Output of a DFT surrogate for known or invented materials:

- Y₁₀P₄Se₃S₃ (20-1) surface in C2/m, no. 12: ML-r²SCAN+D4 E_surf 0.81 J m-2
- MnZnSnS4 in Pmm2, (010) surface: ML-DFT-r2SCAN E_surf 0.36 J m-2
- Ag₂AuV₅P₆ (silver gold vanadium phosphide) in I-42m, no. 121, (100)-oriented surface: ML-r²SCAN+rVV10 E_surf 1.31 J m-2
- La2Zr5Ga3Re24 in C2, (110) surface: ML-DFT-r2SCAN E_surf 2.52 J m-2
- Ni₅W₇O₂₆ (nickel tungsten oxide) in P2, no. 3, (001)-oriented surface: ML-r²SCAN+U+rVV10 E_surf 1.04 J m-2
- BeAg₂SiO₄ (001) surface in I-4, no. 82: ML-DFT-r2SCAN E_surf 0.97 J m-2
- Pt₃Cu₅Se₅ (platinum copper selenide) in C222₁, no. 20, (110)-oriented surface: ML-r²SCAN+rVV10 E_surf 0.75 J m-2
- Ta2ReRu3Sb2 in P-1, (3-11) surface: ML-DFT-r2SCAN E_surf 1.62 J m-2
- Cu₂K₄Te₂Se (001) surface in C2/c, no. 15: ML-DFT-r2SCAN E_surf 0.17 J m-2
- BaPtIn₄ intermetallic in Cmcm, no. 63, (131)-oriented surface: ML-DFT-r2SCAN E_surf 0.68 J m-2
- Ti₈Be₁₂Al₃Ge₂ (titanium beryllium aluminum germanide) in Pmmm, no. 47, (013)-oriented surface: ML-DFT-r2SCAN E_surf 2.28 J m-2
- TiMnRu₄Ge₂ (titanium manganese ruthenium germanide) in R-3m, no. 166, (0001)-oriented surface: ML-DFT-r2SCAN E_surf 2.48 J m-2